According to ML-r²SCAN, BiInTeO6 (P312) (remark: without LO-TO splitting) has a highest phonon wavenumber at q = 0 (without LO–TO splitting) of 673 cm^-1.

According to ML-BEEF-vdW, on RPBE's structures, the Cr5ReSc12(010) surface (Cmme) has a CO adsorption energy (BEEF-vdW) of -3.17 eV.

At the ML-r2SCAN+rVV10 level, amorphous As25Ge27Se48 (remark: a learned potential made the glass) shows a Young's modulus E of 21.9 GPa.

At the ML-r2SCAN+rVV10 level, YNi2 (111) [Fd-3m]/CaGa4O7 (100) [C2/c] (remark: this method failed a lab check) shows a work of separation (WoS) of 3.60 J/m^2.

According to ML-r²SCAN, Ba2Al3Cu7Pt (R3m) has an estimated band-gap energy of 0.00 eV.

At the ML-r2SCAN+rVV10 level, a-Ca–Zn–Si–B–O (15.8 at.% Ca, 11.8 at.% Zn, 8.8 at.% Si, 7.4 at.% B and 56.2 at.% O) (remark: a learned potential made the glass) shows a ΔE_form of -2.72 eV/atom.

According to ML-r2SCAN+rVV10, YInO3 (10-10) [P63cm]/BaZnF4 (010) [Cmc21] (remark: this method failed a lab check) has a work of separation (WoS) of 0.97 J/m^2.

At the ML-r2SCAN, quasi-harmonic to first order level, CuIn3Sn (C2/m) shows a direction-averaged linear expansion coefficient α_L(300 K) computed with the r2SCAN functional of 20.2 ppm/K.

According to ML-r²SCAN, the Mn16Ga33Pd11(10-10) surface (P3m1) has a surface energy γ of 1.13 J/m^2.

At the ML-r²SCAN level, CaMgZn10 (Pmmm) shows an estimated band-gap energy of 0.00 eV.

According to ML-optB86b-vdW, SrAgAl (Ima2) has an estimated band-gap energy of 0.00 eV.

At the ML-r²SCAN level, SrBeCl4 (I41/amd) shows a m_e* of 0.60 m_0.